These calculated values have been blurred a little, so none is exact

According to approximate HSE06, a Sr dopant on a Hf site paired with a N dopant on an O site in hafnia (HfO2) (Pca21) has a binding energy (positive if they attract) (N_O(+3) + Sr_Hf(-1) → N_O–Sr_Hf(+2)) of 1.94 eV. According to approximate HSE06, interstitial N paired with a Fe dopant on a Ga site in wurtzite gallium(III) nitride (P63mc) has a binding energy (positive if they attract) (Fermi level at mid-gap) of 0.69 eV. According to approximate HSE06, a Hf dopant on an Al site paired with a C dopant on a N site in 2H-aluminum nitride has a binding energy (positive if they attract) (C_N(-1) + Hf_Al(0) → C_N–Hf_Al(-1)) of -0.33 eV.